Crystal & Theory & Valence offset (film less substrate) [eV] \\
\hline
I4_1/a SrZnF4(112)/F-43m InSb(100) stack & ML-r2SCAN+rVV10 with HSE06 band edges & -5.89 \\
P-3m1 MgCl2(0001)/Pm-3m BaZrO3(100) stack & ML-r2SCAN+rVV10 with HSE06 band edges & -2.93 \\